Machine-learning estimates, not calculations

Formula & Space group & Case & Functional & Result \\
\hline
β-Si3N4 & P63/m & La on Si's site next to Zr on Si's site & estimated HSE06 & complex binding energy (E$_{F}$ at the CBM, positive = bound) -0.78 eV \\
rutile SnO2 & P42/mnm & Li on Sn's site next to Mg on Sn's site & ML-predicted HSE06 & complex binding energy ((Li$_\text{Sn}$–Mg$_\text{Sn}$)[0] from Li$_\text{Sn}$[0] + Mg$_\text{Sn}$[0], positive = bound) 1.86 eV \\
InP & - & Ga at the P position adjacent to a N interstitial & ML-predicted HSE06 & complex binding energy ((Ga$_\text{P}$–N$_\text{i}$)[3+] from Ga$_\text{P}$[2+] + N$_\text{i}$[1+], positive = bound) 1.05 eV \\
InGaZnO$_{4}$ & P2/m, No. 10 & Ge at the In position adjacent to N at the O position, chemically ordered alloy & ML-HSE06 & complex binding energy ((Ge$_\text{In}$–N$_\text{O}$)[0] from Ge$_\text{In}$[1+] + N$_\text{O}$[1-], positive = bound) 0.61 eV \\
Si & - & Cu interstitial adjacent to a N interstitial & ML-predicted HSE06 & complex binding energy (neutral pair from neutral constituents, positive = bound) 1.65 eV \\
h-BN & - & B antisite on the N site adjacent to Na at the B position & ML-estimated HSE06 & complex binding energy ((B$_\text{N}$–Na$_\text{B}$)[0] from B$_\text{N}$[0] + Na$_\text{B}$[0], positive = bound) 3.67 eV \\
monoclinic HfO$_{2}$ & P2$_{1}$/c, No. 14 & Lu at the Hf position adjacent to an O interstitial & surrogate HSE06 & complex binding energy (E$_{F}$ at the CBM, positive = bound) -0.13 eV \\
alpha-quartz SiO2 & P3221 & Be on Si's site next to Ca on Si's site & estimated HSE06 & complex binding energy ((Be$_\text{Si}$–Ca$_\text{Si}$)[1-] from Be$_\text{Si}$[1-] + Ca$_\text{Si}$[0], positive = bound) 2.69 eV \\